Calculated results with some random noise added

When S_O–V_O pair, q = +2 in HfO2 [Pca21] (polar orthorhombic) is calculated with approximate r2SCAN, the activation energy for migration (along [0 0 1]) is 1.2 eV.